Output of a DFT surrogate for materials that may not exist (not first-principles results)

With ML-r2SCAN, we obtain for an isolated Ru impurity in Nb a solution energy relative to the elemental solute of -1.14 eV.

Calculations on GaNbSi (Fdd2) with ML-r2SCAN yield an average linear thermal expansion coefficient at 300 K of 9.0 ppm/°C.

With ML-r2SCAN+rVV10, we obtain for AlAs(10-15) surface (P6<sub>3</sub>mc) an ionization energy of 5.60 eV.

With ML-r2SCAN, we obtain for the ScSn<sub>2</sub>/AlGaN<sub>2</sub>(000-1) contact an interface energy of 0.41 J m-2.

With ML-r2SCAN, we obtain for amorphous SiO2/HfO2 with an oxide layer of 50% Sr and 50% Mg (remark: a learned potential made the glass; this method failed a lab check; the HfO2 is largely crystalline) a V<sub>th</sub> shift of -0.830 V.

With ML-r2SCAN+rVV10 with HSE06 band edges, we obtain for Li(110) on LaAlO3(10−14) (rhombohedral perovskite structure) an n-type barrier height of 0.63 eV.

With ML-r2SCAN, we obtain for CoPt2Se4 (Fd-3m) a plasma frequency ω<sub>p</sub> of 1.49 eV.

With an ML model of a dielectric-dependent hybrid+SOC, we obtain for β-In0.5Ga1.5O3/β-Al1.5In0.5O3 on β-Al0.75Ga1.25O3(001) (remark: this method failed a lab check) a VBM of β-In<sub>0.5</sub>Ga<sub>1.5</sub>O<sub>3</sub> relative to β-Al<sub>1.5</sub>In<sub>0.5</sub>O<sub>3</sub> of 0.40 eV.

Calculations on SiC<sub>6</sub>As<sub>2</sub>H<sub>18</sub>Cl<sub>4</sub>(2 1 -1) surface (P2<sub>1</sub>/c) with ML-r2SCAN+rVV10 yield a surface energy σ of 0.13 J m-2.

Calculations on a Eu atom occupying a La lattice site (EuLa) in BaH<sub>12</sub>Ir<sub>2</sub>La<sub>2</sub>Te (C2/m) with an ML model of the study of a defect (r2SCAN, against HSE06's band edges) (remark: further charges may be stable) yield a defect formation energy E<sub>f</sub> (E<sub>F</sub> at midgap, most favorable chemical potentials) of 0.50 eV.

Calculations on Ga and Y on each other's sites in Y2GaC (R-3m) (charge: 0) with ML-r2SCAN yield a total energy change on exchanging the positions of two nearby atoms of 3.77 eV.

With ML-HSE06, we obtain for RaLa2H8 (Immm) an estimated E<sub>gap</sub> of 2.32 eV.

With ML-r2SCAN+rVV10 with HSE06 band edges, we obtain for the orthorhombic Sc<sub>2</sub>Te<sub>3</sub>(001)/cubic Ge(100) heterointerface a VBM of Sc<sub>2</sub>Te<sub>3</sub> relative to Ge of -0.18 eV.

With ML-HSE06+SOC, we obtain for the interface of Al<sub>x</sub>Ga<sub>1−x</sub>As (x = 0.0625) with AlP<sub>1−x</sub>Sb<sub>x</sub> (x = 0.1875) grown on GaAs(001) (remark: this method failed a lab check) a VBM of Al<sub>0.0625</sub>Ga<sub>0.9375</sub>As relative to AlP<sub>0.8125</sub>Sb<sub>0.1875</sub> of 0.42 eV.

Calculations on NaO<sub>6</sub>ReSi (C2/c) with ML-r2SCAN0 yield a static relative permittivity of 8.4.

With ML-r2SCAN, we obtain for MoTl on top of a-HfSiO<sub>4</sub> (remark: a learned potential made the glass; this method failed a lab check) an EWF of 4.11 eV.

With ML-r2SCAN+rVV10 with HSE06 band edges, we obtain for the hexagonal GaN(11-20)/hexagonal InN(11-20) heterointerface a VBM of GaN relative to InN of -0.40 eV.

With ML-r2SCAN, we obtain for IrPd<sub>2</sub>Se<sub>2</sub> (Ibam) an estimated E<sub>gap</sub> of 0.00 eV.

Calculations on amorphous SiO2/HfO2 with an oxide layer of 75% Al and 25% B with ML-r2SCAN (remark: a learned potential made the glass; this method failed a lab check; the HfO2 is largely crystalline) yield a V<sub>th</sub> shift of 0.136 V.

With ML-r2SCAN, we obtain for the (101) surface of Na3PtAu2P3 (Pnma) a vacuum work function of 3.38 eV.

Calculations on AuCRe<sub>2</sub> (R-3m) with ML-r2SCAN yield a room-temperature resistivity of 18.6 μΩ cm.

Calculations on a-Se<sub>66</sub>Si<sub>34</sub> with ML-r2SCAN+D3 (remark: a learned potential made the glass) yield an estimated electronic band gap ignoring tail states of 2.42 eV.

Calculations on Tl(0001) on Mg-ended KMgF3(001) (cubic perovskite structure) with ML-r2SCAN+rVV10 (remark: this method failed a lab check) yield an ideal work of separation (W<sub>sep</sub>) of 0.34 J m-2.

Calculations on LaO<sub>9</sub>P<sub>3</sub>(0 1 0) surface (P2<sub>1</sub>/m) with ML-RPBE yield an energy of hydrogen adsorption with the revised Perdew–Burke–Ernzerhof (RPBE) functional of 1.38 eV.